Surrogate-model predictions

We ran ML-predicted HSE06 hybrid DFT on Ti on Hf's site next to interstitial H in monoclinic HfO2 (space group P21/c) (remark: shallow levels aren't counted) and found that its triple acceptor level (3−/2−) above Ev is 5.58 eV.